{"formula": "Mo3Sn/SiO2", "xc": "ML-r2SCAN meta-GGA", "remark": "a learned potential made the glass", "unrelaxed work of separation [J/m²]": 0.28}
{"formula": "Nb3Ga on amorphous SiO2", "xc": "ML-r2SCAN meta-GGA", "remark": "a learned potential made the glass", "unrelaxed work of separation [J/m²]": 1.09}
{"formula": "crystalline Ti3AgC4/HfO2", "xc": "ML-r2SCAN meta-GGA", "remark": "a learned potential made the glass", "unrelaxed work of separation [J/m²]": 2.34}
{"formula": "MnZr/SiO2", "xc": "ML-r2SCAN meta-GGA", "remark": "a learned potential made the glass", "unrelaxed work of separation [J/m²]": 2.43}
{"formula": "Cd3Pd/SiO2", "xc": "ML-r2SCAN meta-GGA", "remark": "a learned potential made the glass", "unrelaxed work of separation [J/m²]": 0.13}
{"formula": "Sc3W on amorphous SiO2", "xc": "ML-r2SCAN meta-GGA", "remark": "a learned potential made the glass", "unrelaxed work of separation [J/m²]": 3.61}
{"formula": "Zr3Nb on amorphous ZrO2", "xc": "ML-r2SCAN meta-GGA", "remark": "a learned potential made the glass", "unrelaxed work of separation [J/m²]": 4.14}
{"formula": "crystalline TiIr/Al2O3", "xc": "ML-r2SCAN meta-GGA", "remark": "a learned potential made the glass", "unrelaxed work of separation [J/m²]": 3.42}
{"formula": "largely disordered Ag3Ru/ZrO2", "xc": "ML-r2SCAN meta-GGA", "remark": "a learned potential made the glass", "unrelaxed work of separation [J/m²]": 0.98}
{"formula": "Ru3W/ZrO2, with 4.5 interfacial O atoms per nm²", "xc": "ML-r2SCAN meta-GGA", "remark": "a learned potential made the glass", "unrelaxed work of separation [J/m²]": 2.67}
{"formula": "Os3Fe/SiO2", "xc": "ML-r2SCAN meta-GGA", "remark": "a learned potential made the glass", "unrelaxed work of separation [J/m²]": 0.95}
{"formula": "crystalline AlW/Al2O3", "xc": "ML-r2SCAN meta-GGA", "remark": "a learned potential made the glass", "unrelaxed work of separation [J/m²]": 2.29}
{"formula": "crystalline Ti3VN4/HfO2, with 7 interfacial O atoms per nm²", "xc": "ML-r2SCAN meta-GGA", "remark": "a learned potential made the glass", "unrelaxed work of separation [J/m²]": 4.38}
{"formula": "BiTa/ZrO2", "xc": "ML-r2SCAN meta-GGA", "remark": "a learned potential made the glass", "unrelaxed work of separation [J/m²]": 0.30}
{"formula": "HfSi3/HfO2", "xc": "ML-r2SCAN meta-GGA", "remark": "a learned potential made the glass", "unrelaxed work of separation [J/m²]": 1.74}
{"formula": "Pb3Y on amorphous HfO2", "xc": "ML-r2SCAN meta-GGA", "remark": "a learned potential made the glass", "unrelaxed work of separation [J/m²]": 1.46}